Estimates, from a fitted model

For each compound: ML-estimated Young's modulus [GPa]; ML-estimated linear thermal expansivity [10⁻⁶/K]
Cu2WTeO7: 100, 10
Sr2LuNb4AgO14: 150, 9
CsCoV3O9 (space group Pnma): 62, 12
SrIr0.2Ru0.8O3: 150, 10
Pr2Co0.95Fe0.05Si2 (space group P4/mbm): 120, 11
Pt0.8Rh0.2: 200, 9
Fe0.97Ni0.03: 200, 12
Al0.8Co2.0224Mn4.2976W0.88: 240, 13
Zr0.0345Ta0.6555Ti0.28V0.03C: 508, 7.4
EuCu2Si1.1Ge0.9: 130, 15